Properties predicted by machine learning for possibly hypothetical materials:

We ran ML-r2SCAN meta-GGA on melt-quenched amorphous Mg28.6Li18Y6.3O47.1 (remark: a learned potential made the glass) and found that its static dielectric constant is 11.0.
We ran ML-r2SCAN+rVV10 on melt-quenched amorphous Hf18.6Al12.8Pb7.4O55.6N5.5 (remark: a learned potential made the glass) and found that its density is 7.63 g/cm³.
We ran ML-r2SCAN meta-GGA on Ba2SrSn3GeRu2 (Cc) and found that its shear modulus is 23.8 GPa.
When Ti2CCl2/1L MoSSe (Se side down) is calculated with ML-r2SCAN+rVV10 with HSE06 band edges (remark: this method failed a lab check), the electron barrier is 1.10 eV.
We ran ML-HSE06 hybrid DFT on an Au(Bi) center in lanthanum bismuth telluride (LaBi3Te6) (P21/m) (remark: further charges may be stable) and found that its transition level above valence band (0/-1) is 0.24 eV.
We ran ML-r2SCAN meta-GGA on aluminum nickel boride (AlNiB4) (Pbam) and found that its plasma frequency is 3.62 eV.
When Fe6H12N4O6 (P21/c) is calculated with ML-HSE06 hybrid DFT, the predicted band gap is 2.25 eV.
We ran ML-r2SCAN meta-GGA on a v(Ga) (q = 0) center in vanadium gallium nitride (V2Ga2N) (R-3m) (Ga-rich) and found that its defect formation energy is 1.42 eV.
We ran ML-r2SCAN+rVV10 on IrO2(110)/1L WSi2N4 and found that its unrelaxed work of separation is 0.55 J/m².
When the Zr2SiGe2 (2 0 -1) surface (Cm) is calculated with ML-RPBE, the adsorption energy of CH3 by RPBE is 0.56 eV.
We ran ML-r2SCAN+rVV10 on cesium potassium zinc telluride (CsKZn6Te7) (C2) (remark: without LO-TO splitting) and found that its top optical phonon is 209 cm-1.
We ran ML-r2SCAN meta-GGA on a-HfO2 covered by largely disordered Pb3Ru (remark: a learned potential made the glass) and found that its unrelaxed work of separation is 0.31 J/m².
When SeCu2Ga3 (C2/m) is calculated with ML-r2SCAN meta-GGA, the predicted band gap is 0.00 eV.
When amorphous Si38Sr34Ta28 oxynitride with 14% N is calculated with ML-r2SCAN meta-GGA (remark: a learned potential made the glass), the predicted gap with tail states is 3.30 eV.
When Ca5PbS6 (P3) is calculated with ML-HSE06 with spin-orbit coupling where it matters, over all directions, the mean electron mass is 0.54 m_e.
We ran ML-r2SCAN with HSE06 band edges on NbS/3C-SiC(100) (remark: this method failed a lab check) and found that its electron barrier is 0.10 eV.
We ran ML-r2SCAN meta-GGA on NiAl/AlGaAs2(001) and found that its interface energy is 1.35 J/m².
When Cu on Si's site in RbTaSi3O9 (P-6c2) is calculated with ML-r2SCAN with HSE06 band edges (remark: further charges may be stable), the transition level above valence band (0/-1) is 2.14 eV.
We ran ML-r2SCAN meta-GGA on sodium hafnium fluoride (NaHfF5) (C2/c) and found that its hole mass is 9.3 m_e.
When manganese palladium germanide (Mn3Pd12Ge) (P4/mmm) is calculated with ML-r2SCAN meta-GGA, the energy of formation is -0.34 eV/atom.
We ran ML-r2SCAN meta-GGA on the (010) surface of HgZn3Te4 (Pmn21) (from the bulk band edges) and found that its ionization energy is 5.20 eV.
We ran ML-r2SCAN+rVV10 with HSE06 band edges on the c-BN(110)/LiAlGe(110) heterointerface and found that its valence offset (film less substrate) is -3.28 eV.
When titanium vanadium selenide (Ti2VSe4) (C2/m) is calculated with ML-r2SCAN+rVV10, the mean lattice thermal conductivity with one isotope of each element at 300 K by the Boltzmann equation in r2SCAN is 6.5 W/(m K).
We ran ML-r2SCAN+U+rVV10 on nickel zirconium bromide (NiZrBr6) (P-31m) (remark: without LO-TO splitting) and found that its top optical phonon is 258 cm-1.
We ran an ML model of a learned potential on melt-quenched amorphous Al18.3Si13.7Y6.1O57.5N4.3 and found that its density is 3.12 g/cm³.
We ran ML-r2SCAN meta-GGA on thorium sulfide (Th3S) (Cmcm) and found that its plasma frequency is 3.37 eV.
We ran ML-r2SCAN meta-GGA on the intermetallic Mn6Re9Ni3Pt (0 0 1) surface (Pmmm) and found that its surface energy is 2.49 J/m2.
When F-43m CdTe(110) on F-43m InP(111)B, fit 2 is calculated with ML-r2SCAN+rVV10 with HSE06 band edges, the valence offset (film less substrate) is 0.06 eV.
When the Al0.625Ga0.375N/In0.25Al0.125Ga0.625N heterojunction, pseudomorphic on Al0.125Ga0.875N(0001) is calculated with ML-HSE06 with spin–orbit coupling (remark: this method failed a lab check), the hole barrier from the first layer into the second is -0.58 eV.
We ran ML-r2SCAN+rVV10 with HSE06 band edges on the TiO2(112) (I41/amd)/Bi2O2Se(101) heterointerface and found that its valence offset (film less substrate) is -3.23 eV.
We ran ML-HSE06 hybrid DFT on rubidium copper chloride (RbCu2Cl3) (Cmcm) and found that its electronic permittivity is 3.05.
We ran ML-r2SCAN with HSE06 band edges on an In(Si) center in ordered BeSn0.5Si0.5As2 (I-4) (remark: further charges may be stable) and found that its transition level above valence band (0/-1) is 0.03 eV.